Estimates from a network trained on simulations for materials that may not exist

When Ag1 Zn7 in Fm3̄m is calculated with ML-r²SCAN, the formation energy per atom is 0.0 eV atom⁻¹.